| Compound | Space group | Functional | Elastic modulus c<sub>66</sub> [GPa] |
|---|---|---|---|
| Hf<sub>2</sub>V<sub>4</sub>CuSnRu<sub>5</sub> | P2/m | ML-DFT (r2SCAN) | 93.0 |
| K<sub>4</sub>VO<sub>4</sub>(OH) | Pnma | ML-DFT (r2SCAN) | 18.1 |